Tl2BiInSe4 (R-3m) was studied in ML-r²SCAN, where its hole eff. mass equals 0.323 m0.
Nb3F7 (Cmce) was studied in ML-r²SCAN+rVV10, where its hole eff. mass equals 5.9 m0.
CdInTeI (R3m) was studied in ML-r²SCAN+rVV10, where its hole eff. mass equals 0.51 m0.
Within ML-r²SCAN, Cr2Cd2S5 (P21212) is found to have a hole eff. mass of 2.28 m0.